* ScHf2Al6 in P6/mmm, (11-22) surface: ML-r²SCAN surface energy 1.57 J/m2
* (11-20) Cd4N2S surface in P3m1, no. 156: ML-r2SCAN+rVV10 surface energy 0.79 J/m2
* BiGaF6 in R-3, (0001) surface: ML-r²SCAN surface energy 0.49 J/m2
* (100) AlInP2 surface in Pna21, no. 33: ML-r2SCAN+rVV10 surface energy 0.90 J/m2
* (11-20) NbBiBa2O6 surface in R-3, no. 148: ML-r²SCAN surface energy 0.58 J/m2
* (111) Pt2Sc5 surface in C2/c, no. 15: ML-r²SCAN surface energy 1.41 J/m2
* (101) GaMg2LiSiP4 surface in C2, no. 5: ML-r²SCAN surface energy 0.81 J/m2
* (10-17) AgSc2S surface in R-3m, no. 166: ML-r²SCAN surface energy 0.94 J/m2